Estimates from a network trained on simulations for possibly hypothetical materials

ML-r2SCAN+rVV10 with HSE06 band edges gives the point defect Tl_Sc in Tl3ScSb2Se6 (C2/m) (in the growth environment that most promotes this defect) (remark: further charges may be stable) a formation energy (E_F = E_g/2) of 0.2 eV.
ML-r2SCAN+rVV10 with HSE06 band edges predicts that Sm on Ag's site in Ag3SbSe2S2 (C2) (in the growth that favours it most) (remark: further charges may be stable) has a formation energy (E_F = E_g/2) of 2.0 eV.
ML-r2SCAN+rVV10 with HSE06 band edges predicts that the point defect V_Sr in Na6Ba2SrTe6 (P-3m1) (in the growth environment that most promotes this defect) (remark: further charges may be stable) has a formation energy (E_F = E_g/2) of 1.1 eV.
ML-r2SCAN+rVV10 with HSE06 band edges predicts that the point defect Y_Se in InSe (P6_3/mmc) (in the growth environment that most promotes this defect) (remark: further charges may be stable) has a formation energy (E_F = E_g/2) of 2.9 eV.